Rough figures, taken from calculations and perturbed at random

4H-SiC, complex of Cl at a C site and Ti at a Si site by approximate HSE06 -> association energy for Cl_C(0) + Ti_Si(0) → Cl_C–Ti_Si(0) 0.63 eV